# Machine-learning estimates for known or invented materials

[ML-RPBE] NdCuU₂O₈ (010) surface in P2/c, No. 13: DFT (RPBE) adsorption energy for H* = -0.15 eV
[ML-r2SCAN] Hf4CuBe3 in R-3m, (11-20) surface: workfunction = 4.13 eV
[ML-HSE06] BaGeF₄ (112) surface in I4/mcm, No. 140, from the bulk band edges: ionization energy = 6.59 eV
[ML-r2SCAN with HSE06 band edges] ZnSiP₂ in I-42d, No. 122, interstitial H (Hᵢ), Δμ at the growth limit of lowest defect ΔH_f (remark: further charges may be stable): defect formation energy with E_F halfway between the VBM and CBM = 1.73 eV
[ML-r2SCAN+rVV10 with HSE06 band edges] P63/mmc AlTi4N3(0001) on R-3m RbPrSe2(10-14) (remark: this method failed a lab check; 4f levels left out): electron barrier height = 0.11 eV
[ML-r2SCAN+rVV10 with HSE06 band edges] WSe2 in P63/mmc, Br on Se's site (remark: further charges may be stable): charge-state transition level (-1/0) referenced to the VBM = 1.52 eV
[ML-r2SCAN] Hf₂Ru₆C in Fm-3m, No. 225: ρ(300 K) = 17.0 μΩ·cm
[ML-r2SCAN] Zr₃Au₂Al in P4/mmm, No. 123: plasma frequency ω_p = 4.50 eV
[ML-r2SCAN on a learned potential's paths] FePd in Pm-3m, No. 221, migration of the Pd interstitial, path: the easiest: migration energy = 0.13 eV
[ML-RPBE] Fe₄C (001) surface in I4/mmm, No. 139: *CH₃ adsorption energy ΔE from RPBE = 0.56 eV
[ML-HSE06] RbSiS₃ in P-1, No. 2: predicted bandgap = 3.45 eV
[ML-DD-RSH-CAM] ordered inverse spinel Mg₂TiO₄, interstitial H (Hᵢ) (remark: further charges may be stable): charge-state transition level (-1/0) referenced to the VBM = 6.11 eV
[ML-r2SCAN] RbK3PO3I in P213: shear modulus μ = 9.8 GPa
[ML-r2SCAN] amorphous H44Co56 at 2.073 g/cm³ (remark: a learned potential made the glass): static k value = 13.4
[ML-r2SCAN+rVV10] Bi₁₈H₁₆I₁₄O₂Zn in P-1, No. 2: electron effective mass m* = 0.51 mₑ
[ML-r2SCAN+rVV10] C₁₀H₁₃ClN₂O₄ in P2₁, No. 4: electron effective mass m* = 7.6 mₑ
[ML-r2SCAN] BaAl₂Ge₂O₈ in P2₁/c, No. 14: high-frequency dielectric constant ε_∞ = 2.67
[ML-r2SCAN] Ba4PdAs in P21/c: plasma frequency ω_p = 1.25 eV
[an ML model of the study of adsorption in HSE06 (starting from r2SCAN's structures)] Rb₄InRu₂O₈ (0001) surface in P-3, No. 147: E_ads(H) from HSE06 = -0.85 eV
[ML-r2SCAN+rVV10 with HSE06 band edges] body-centered tetragonal In(001)/cubic Cu₃TaS₄(100) interface (remark: this method failed a lab check): electron barrier height = 1.00 eV
[ML-r2SCAN] amorphous Si44Ru43Sr13 oxynitride with 15% N (remark: a learned potential made the glass): per-atom formation energy = -2.28 eV atom⁻¹
[ML-r2SCAN] Sm₂Ti₃Tl₂V₆W₁₅ in Pnma, No. 62: shear modulus μ = 67 GPa
[ML-HSE06 + SOC] Ga₀.₁₈₇₅Al₀.₈₁₂₅Sb–Al₀.₅In₀.₅Sb heterointerface, pseudomorphic on In₀.₆₂₅Al₀.₃₇₅Sb(001) (remark: this method failed a lab check): VBO (Al₀.₈₁₂₅Ga₀.₁₈₇₅Sb − In₀.₅Al₀.₅Sb) = 0.00 eV
[ML-r2SCAN+U and HSE06] Ni(BF₄)F in P-1, No. 2: high-frequency dielectric constant ε_∞ = 2.02
[ML-r2SCAN] YMnCoGe2 in I-4m2: ρ(300 K) = 44.3 μΩ·cm
[ML-HSE06] KH₂SI in Pmma, No. 51: predicted bandgap = 4.99 eV
[ML-r2SCAN] N impurity in Cu at T = 800 K: Gibbs energy of GB segregation = -0.57 eV
[ML-r2SCAN+U and HSE06] Bi₂TiO₅ in Cmc2₁, No. 36: high-frequency dielectric constant ε_∞ = 4.76
[ML-r2SCAN+rVV10 with HSE06 band edges] hexagonal Pd₂Si(0001)/orthorhombic FeP₂(001) interface (remark: this method failed a lab check): electron barrier height = 0.84 eV
[ML-r2SCAN+rVV10 with HSE06 band edges] Pm-3m TbZn(110) on P-1 In4Sn3O12(001) (remark: this method failed a lab check; 4f levels left out): electron barrier height = -0.75 eV
[ML-r2SCAN] Ca₃Ti/a-Al₂O₃ (remark: a learned potential made the glass; this method failed a lab check): effective gate work function φ_m,eff = 3.29 eV
[ML-r2SCAN+rVV10] amorphous PSiON (23.7 at.% P, 11.1 at.% Si, 32.6 at.% O and 32.6 at.% N) (remark: a learned potential made the glass): energy of formation ΔE_f = -1.59 eV atom⁻¹